ML-r2SCAN predicts that Cu as a dilute alloying solute in Mn (Im3̄m) has an enthalpy of solution from the pure element of 0.10 eV.